Values estimated by a neural network for real and hypothetical materials.

Task: estimate the ML-DFT-r2SCAN result for intermetallic Ni₄Pd₃Cu (space group P4mm).
Answer: spin polarisation of current 49 %

Task: estimate the ML-DFT-r2SCAN result for Al₂Fe₂Cu₃Si₃Au₂ (space group F4̄3m).
Answer: spin polarisation of current 38 %